Estimates, from a fitted model

Columns: ML-estimated Hill shear modulus [GPa]; ML-estimated bulk modulus K [gigapascals]; ML-estimated coefficient of thermal expansion [ppm/K]; ML-estimated Debye temperature [kelvin]
Y2Se3: 25.8 55 10.0 246
CoNiAs: 52 160 14.7 326
HgB2O4: 38.8 110 10.7 343
ZnSO3: 26.2 52 13.4 363
Zr1.83Si1.17Ni2: 86 170 9.7 430
Er0.95Gd0.05: 28.4 46 11.6 187
Sm2FeAl2O7: 84 180 6.8 534
Ca0.75Be2.25N2: 80 120 8.8 792